Estimated by a model fitted to DFT

When O_Hf–V_O in monoclinic hafnium(IV) oxide is calculated with surrogate HSE06, the binding energy of the complex (O_Hf′′′′ + V_O× → (O_Hf–V_O)′′′′, energy released on pairing) is 1.86 eV.